formula	space group	system	functional	remark	trap level Et − Ev (−/0) [eV]
LaCuOS	P4/nmm	Mg at the La position	ML-HSE06	further charges may be stable	0.02
Be3S2Se	Cc	H at the S position	ML-r2SCAN+rVV10 with HSE06 band edges	further charges may be stable	2.03
Mg6SeS5	C2/m	Fe at the Mg position	ML-r2SCAN with HSE06 band edges	further charges may be stable	3.16
CaAgSbTe3	P2_1/m	missing Ag atom	ML-DD-RSH-CAM	further charges may be stable	0.00
hafnium molybdenum oxide (HfMo2O8)	C2/c	Al at the Hf position	ML-r2SCAN with HSE06 band edges	further charges may be stable	1.23
Ca2BiVO6	Cmc21	N on Bi's site	ML-HSE06	further charges may be stable	2.53
B3 MgS	-	Co at the Mg position	ML-HSE06	further charges may be stable	3.74
Ag2BeSiSe4	I-42m	missing Be atom	ML-r2SCAN+rVV10 with HSE06 band edges	further charges may be stable	0.22
C-type Dy2O3	-	Mg at the Dy position	ML-HSE06	further charges may be stable; 4f levels left out	0.90
zinc arsenide (ZnAs2)	P4_32_12	Ge at the As position	ML-r2SCAN with HSE06 band edges	further charges may be stable	0.47
yttrium silver telluride (YAgTe2)	P-42_1m	N at the Te position	ML-r2SCAN+rVV10 with HSE06 band edges	further charges may be stable	0.00
indium aluminum antimonide (InAl3Sb4)	P-43m	missing Sb atom	ML-HSE06	further charges may be stable	0.76
Ca2Pt3O8	R-3m	Cl on O's site	ML-r2SCAN with HSE06 band edges	further charges may be stable	2.01
Zn2MoO4(TeO3)	P2_1	Al at the Zn position	ML-DD-RSH-CAM	further charges may be stable	5.60
Sn(SeO3)2	P21/c	O vacancy	ML-HSE06	further charges may be stable	3.89
MgCN2	R-3m	O at the N position	ML-r2SCAN with HSE06 band edges	further charges may be stable	3.28
CuGa2AsSe2	I-4m2	missing Cu atom	ML-r2SCAN+rVV10 with HSE06 band edges	further charges may be stable	0.04
magnetoplumbite-type SrCo12O19	-	missing Co atom	ML-HSE06	further charges may be stable	1.14
ErMoO4F	P2_1/c	S at the F position	ML-r2SCAN with HSE06 band edges	further charges may be stable; 4f levels left out	3.24
hafnium zirconium nitride (HfZr2N4)	R-3m	antisite N on the Hf sublattice	ML-r2SCAN with HSE06 band edges	further charges may be stable	0.97
Sr2GeO4	Fddd	Al at the Ge position	ML-r2SCAN with HSE06 band edges	further charges may be stable	1.94
Ge3Ir2S3	R-3	missing Ge atom	ML-r2SCAN with HSE06 band edges	further charges may be stable	0.19
aluminum gallium phosphide (AlGaP2)	R3m	Be at the P position	ML-r2SCAN with HSE06 band edges	further charges may be stable	0.63
Ge(SO3)2	P21/c	C on O's site	ML-HSE06	further charges may be stable	3.80